Calculated results with some random noise added

alpha-Al2O3 (space group R-3c), Ge on Al's site next to interstitial H by approximate HSE -> transition level above valence band (+2/0) 4.65 eV
o-HfO₂ (space group Pca2₁), hydrogen interstitial complexed with substitutional titanium on the hafnium site by approximate HSE -> transition level above valence band (+2/+1) 0.67 eV